* junction between Ba₀.₅Pb₀.₅SnO₃ and KTaO₃ on LaLu₀.₇₅In₀.₂₅O₃(001): an ML model of a dielectric-dependent hybrid+SOC (remark: this method failed a lab check) ΔE_c (KTaO₃ relative to Ba₀.₅Pb₀.₅SnO₃) 0.6 eV
* β-Ga2O3/β-In0.5Ga1.5O3 on β-Al1.5In0.25Ga0.25O3(010): an ML model of a dielectric-dependent hybrid+SOC (remark: this method failed a lab check) ΔE_c (β-In₀.₅Ga₁.₅O₃ relative to β-Ga₂O₃) -0.6 eV
* junction between Ba₀.₅Pb₀.₅Hf₀.₂₅Ti₀.₇₅O₃ and SrTi₀.₂₅Ge₀.₇₅O₃ on NdScO₃(001): an ML model of a dielectric-dependent hybrid+SOC (remark: this method failed a lab check) ΔE_c (SrTi₀.₂₅Ge₀.₇₅O₃ relative to Ba₀.₅Pb₀.₅Hf₀.₂₅Ti₀.₇₅O₃) 0.4 eV
* Sr0.5Pb0.5Zr0.75Ti0.25O3/PbSn0.5Ti0.5O3 on NdScO3(001): an ML model of a dielectric-dependent hybrid+SOC (remark: this method failed a lab check) ΔE_c (PbSn₀.₅Ti₀.₅O₃ relative to Sr₀.₅Pb₀.₅Zr₀.₇₅Ti₀.₂₅O₃) -0.5 eV
* β-AlGaO3/β-In0.25Ga1.75O3 on β-AlGaO3(001): an ML model of a dielectric-dependent hybrid+SOC (remark: this method failed a lab check) ΔE_c (β-In₀.₂₅Ga₁.₇₅O₃ relative to β-AlGaO₃) -1.2 eV
* Ba0.5Sr0.5Hf0.75Ti0.25O3/Ba0.5Pb0.5TiO3 on KTaO3(001): an ML model of a dielectric-dependent hybrid+SOC (remark: this method failed a lab check) ΔE_c (Ba₀.₅Pb₀.₅TiO₃ relative to Ba₀.₅Sr₀.₅Hf₀.₇₅Ti₀.₂₅O₃) -1.0 eV
* junction between β-Al₁.₂₅In₀.₂₅Ga₀.₅O₃ and β-Al₁.₅In₀.₂₅Ga₀.₂₅O₃ on β-Ga₂O₃(001): an ML model of a dielectric-dependent hybrid+SOC (remark: this method failed a lab check) ΔE_c (β-Al₁.₅In₀.₂₅Ga₀.₂₅O₃ relative to β-Al₁.₂₅In₀.₂₅Ga₀.₅O₃) 0.2 eV
* junction between CaTiO₃ and PbHfO₃ on Ba₀.₅Pb₀.₅Sn₀.₅Ti₀.₅O₃(001): an ML model of a dielectric-dependent hybrid+SOC (remark: this method failed a lab check) ΔE_c (PbHfO₃ relative to CaTiO₃) 0.4 eV
* junction between β-AlIn₀.₂₅Ga₀.₇₅O₃ and β-Al₀.₅In₀.₅GaO₃ on β-Al₀.₂₅Ga₁.₇₅O₃(001): an ML model of a dielectric-dependent hybrid+SOC (remark: this method failed a lab check) ΔE_c (β-Al₀.₅In₀.₅GaO₃ relative to β-AlIn₀.₂₅Ga₀.₇₅O₃) -0.6 eV
* junction between PbSn₀.₅Ti₀.₅O₃ and SrSn₀.₂₅Ti₀.₇₅O₃ on SrTiO₃(001): an ML model of a dielectric-dependent hybrid+SOC (remark: this method failed a lab check) ΔE_c (SrSn₀.₂₅Ti₀.₇₅O₃ relative to PbSn₀.₅Ti₀.₅O₃) -0.2 eV
* junction between SrZrO₃ and PbTiO₃ on Ba₀.₅Ca₀.₅Hf₀.₂₅Sn₀.₇₅O₃(001): an ML model of a dielectric-dependent hybrid+SOC (remark: this method failed a lab check) ΔE_c (PbTiO₃ relative to SrZrO₃) -2.0 eV
* junction between LaScO₃ and PbTiO₃ on CaZrO₃(001): an ML model of a dielectric-dependent hybrid+SOC (remark: this method failed a lab check) ΔE_c (PbTiO₃ relative to LaScO₃) -2.8 eV
* junction between Ba₀.₅Pb₀.₅ZrO₃ and Ba₀.₅Sr₀.₅Zr₀.₇₅Sn₀.₂₅O₃ on LaScO₃(001): an ML model of a dielectric-dependent hybrid+SOC (remark: this method failed a lab check) ΔE_c (Ba₀.₅Sr₀.₅Zr₀.₇₅Sn₀.₂₅O₃ relative to Ba₀.₅Pb₀.₅ZrO₃) 0.9 eV
* junction between PbTiO₃ and KTa₀.₇₅Nb₀.₂₅O₃ on K₀.₅Ag₀.₅Ta₀.₇₅Sb₀.₂₅O₃(001): an ML model of a dielectric-dependent hybrid+SOC (remark: this method failed a lab check) ΔE_c (KTa₀.₇₅Nb₀.₂₅O₃ relative to PbTiO₃) -0.1 eV
* NaSbO3/PbSn0.25Ti0.75O3 on K0.5Ag0.5TaO3(001): an ML model of a dielectric-dependent hybrid+SOC (remark: this method failed a lab check) ΔE_c (PbSn₀.₂₅Ti₀.₇₅O₃ relative to NaSbO₃) 1.3 eV
* junction between β-In₀.₂₅Ga₁.₇₅O₃ and β-Al₁.₂₅In₀.₂₅Ga₀.₅O₃ on β-Al₀.₇₅In₀.₂₅GaO₃(001): an ML model of a dielectric-dependent hybrid+SOC (remark: this method failed a lab check) ΔE_c (β-Al₁.₂₅In₀.₂₅Ga₀.₅O₃ relative to β-In₀.₂₅Ga₁.₇₅O₃) 0.8 eV
* junction between β-Al₁.₅Ga₀.₅O₃ and β-Al₀.₇₅Ga₁.₂₅O₃ on β-Ga₂O₃(2̄01): an ML model of a dielectric-dependent hybrid+SOC (remark: this method failed a lab check) ΔE_c (β-Al₀.₇₅Ga₁.₂₅O₃ relative to β-Al₁.₅Ga₀.₅O₃) -0.6 eV
* junction between KTa₀.₂₅Nb₀.₇₅O₃ and SrSnO₃ on BaTiO₃(001): an ML model of a dielectric-dependent hybrid+SOC (remark: this method failed a lab check) ΔE_c (SrSnO₃ relative to KTa₀.₂₅Nb₀.₇₅O₃) 0.8 eV
* junction between SrHfO₃ and LaScO₃ on BaSn₀.₂₅Ti₀.₇₅O₃(001): an ML model of a dielectric-dependent hybrid+SOC (remark: this method failed a lab check) ΔE_c (LaScO₃ relative to SrHfO₃) 0.3 eV
* junction between BiGaO₃ and Y₀.₅Bi₀.₅Sc₀.₂₅In₀.₇₅O₃ on SrTiO₃(001): an ML model of a dielectric-dependent hybrid+SOC (remark: this method failed a lab check) ΔE_c (Y₀.₅Bi₀.₅Sc₀.₂₅In₀.₇₅O₃ relative to BiGaO₃) 1.1 eV
* junction between PbTiO₃ and K₀.₅Na₀.₅Ta₀.₇₅Nb₀.₂₅O₃ on LaAl₀.₅Lu₀.₅O₃(001): an ML model of a dielectric-dependent hybrid+SOC (remark: this method failed a lab check) ΔE_c (K₀.₅Na₀.₅Ta₀.₇₅Nb₀.₂₅O₃ relative to PbTiO₃) 0.1 eV
* junction between AgTaO₃ and CaHf₀.₇₅Ti₀.₂₅O₃ on Ba₀.₅Pb₀.₅TiO₃(001): an ML model of a dielectric-dependent hybrid+SOC (remark: this method failed a lab check) ΔE_c (CaHf₀.₇₅Ti₀.₂₅O₃ relative to AgTaO₃) 0.9 eV
* junction between BaTiO₃ and Sr₀.₅Pb₀.₅HfO₃ on Ba₀.₅Ca₀.₅TiO₃(001): an ML model of a dielectric-dependent hybrid+SOC (remark: this method failed a lab check) ΔE_c (Sr₀.₅Pb₀.₅HfO₃ relative to BaTiO₃) 1.2 eV
* β-In0.25Ga1.75O3/β-Al1.25In0.5Ga0.25O3 on β-Al0.5In0.25Ga1.25O3(010): an ML model of a dielectric-dependent hybrid+SOC (remark: this method failed a lab check) ΔE_c (β-Al₁.₂₅In₀.₅Ga₀.₂₅O₃ relative to β-In₀.₂₅Ga₁.₇₅O₃) 0.6 eV
* junction between β-Al₁.₂₅In₀.₂₅Ga₀.₅O₃ and β-Al₀.₇₅Ga₁.₂₅O₃ on β-Al₁.₂₅In₀.₅Ga₀.₂₅O₃(010): an ML model of a dielectric-dependent hybrid+SOC (remark: this method failed a lab check) ΔE_c (β-Al₀.₇₅Ga₁.₂₅O₃ relative to β-Al₁.₂₅In₀.₂₅Ga₀.₅O₃) 0.0 eV
* junction between β-Al₁.₅Ga₀.₅O₃ and β-Al₀.₇₅In₀.₂₅GaO₃ on β-Al₀.₅In₀.₂₅Ga₁.₂₅O₃(010): an ML model of a dielectric-dependent hybrid+SOC (remark: this method failed a lab check) ΔE_c (β-Al₀.₇₅In₀.₂₅GaO₃ relative to β-Al₁.₅Ga₀.₅O₃) -0.9 eV
* junction between KNbO₃ and SrZr₀.₂₅Hf₀.₇₅O₃ on LaScO₃(001): an ML model of a dielectric-dependent hybrid+SOC (remark: this method failed a lab check) ΔE_c (SrZr₀.₂₅Hf₀.₇₅O₃ relative to KNbO₃) 2.9 eV
* junction between β-Al₁.₅Ga₀.₅O₃ and β-AlIn₀.₅Ga₀.₅O₃ on β-Al₀.₇₅Ga₁.₂₅O₃(001): an ML model of a dielectric-dependent hybrid+SOC (remark: this method failed a lab check) ΔE_c (β-AlIn₀.₅Ga₀.₅O₃ relative to β-Al₁.₅Ga₀.₅O₃) -1.3 eV
* β-Al1.5In0.25Ga0.25O3/β-Al0.75Ga1.25O3 on β-Al0.75In0.5Ga0.75O3(010): an ML model of a dielectric-dependent hybrid+SOC (remark: this method failed a lab check) ΔE_c (β-Al₀.₇₅Ga₁.₂₅O₃ relative to β-Al₁.₅In₀.₂₅Ga₀.₂₅O₃) -0.2 eV
* junction between KTaO₃ and KNb₀.₂₅Sb₀.₇₅O₃ on BiGa₀.₇₅Sc₀.₂₅O₃(001): an ML model of a dielectric-dependent hybrid+SOC (remark: this method failed a lab check) ΔE_c (KNb₀.₂₅Sb₀.₇₅O₃ relative to KTaO₃) -0.6 eV
* junction between PbHf₀.₂₅Ge₀.₇₅O₃ and BaTiO₃ on LSAT(001): an ML model of a dielectric-dependent hybrid+SOC (remark: this method failed a lab check) ΔE_c (BaTiO₃ relative to PbHf₀.₂₅Ge₀.₇₅O₃) -0.4 eV
* junction between LaGaO₃ and AgNbO₃ on CaZr₀.₅Ge₀.₅O₃(001): an ML model of a dielectric-dependent hybrid+SOC (remark: this method failed a lab check) ΔE_c (AgNbO₃ relative to LaGaO₃) -2.7 eV